Surrogate-model predictions (not calculations).

ML-r2SCAN meta-GGA gives a-ZrO₂-HfO₂-TiO₂ (25 mol% HfO₂ and 22 mol% TiO₂, balance ZrO₂) (remark: a learned potential made the glass) a DC dielectric constant of 23.5.

ML-r2SCAN meta-GGA gives Pb/a-HfSiO₄ (remark: a learned potential made the glass; this method failed a lab check) a WF_eff of 4.23 eV.

ML-r2SCAN+rVV10 predicts that Li16Si7CSe8S16 (Cm) has an estimated bandgap of 2.33 eV.

an ML model of a learned potential gives amorphous Ta₂O₅/Al₂O₃-doped SiO₂ (9.1 mol% Ta₂O₅ and 4.5 mol% Al₂O₃) a specific mass of 2.97 g/cm³.

ML-r2SCAN+rVV10 with HSE06 band edges predicts that TiO₂(100) (P4₂/mnm) covered by GaBO₃(101̄1) has a valence band discontinuity ΔEv (positive if higher in GaBO₃) of -0.62 eV.

ML-r2SCAN+rVV10 with HSE06 band edges predicts that the Ti(0001)/KBr(110) interface has a φBn of 0.92 eV.

ML-r2SCAN meta-GGA predicts that Pt₃Mg/a-HfSiO₄, with 7 interfacial O atoms per nm² (remark: a learned potential made the glass) has a rigid work of separation of 2.16 J/m^2.

ML-r2SCAN meta-GGA gives Ti₆Au₃GeZn₂ (C2) a shear modulus G of 53 GPa.